Calculated results with some random noise added

approximate HSE06 gives the Zr-on-Hf substitution immediately neighbouring interstitial O in HfO2 [Pca21] a thermodynamic charge transition level (0/-2) from the valence band of 2.05 eV.

approximate HSE06 gives the Ge_Si-Mg_Si pair in alpha-quartz SiO2 [P3221] (remark: the host may rearrange around Ge_Si–Mg_Si(+2); the host may rearrange around Ge_Si–Mg_Si(+1)) a transition level above valence band (+2/+1) of 0.56 eV.

approximate HSE06 gives W on Hf's site next to a vacancy of O in Hf0.5Zr0.5O2 in hafnia's polar orthorhombic form, with Hf and Zr in alternate (001) planes a +4/+3 level, VBM-referenced of 3.11 eV.